# Estimates from a network trained on simulations for known or invented materials (not calculations)

Task: estimate the ML-DFT (r2SCAN) result for Ag2Au8Bi intermetallic (space group #12).
Answer: bulk elastic modulus 120 GPa

Task: estimate the ML-DFT (r2SCAN) result for the (11-20) facet of MnCu3Al4 intermetallic (space group #166).
Answer: vacuum work function 4.60 eV

Task: estimate the ML-r²SCAN+rVV10 result for La2O2Se(0001) covered by Pt(111) (remark: this method failed a lab check).
Answer: interfacial work of separation 1.51 J/m2

Q: What does an ML model of a dielectric-dependent hybrid+SOC give for the β-Al0.5In0.5GaO3/β-(Al0.375Ga0.625)2O3 heterojunction (substrate: β-Al0.25Ga1.75O3(010)) (remark: this method failed a lab check)?
A: The valence band offset ΔEv (positive if lower in β-Al0.75Ga1.25O3) is 0.22 eV.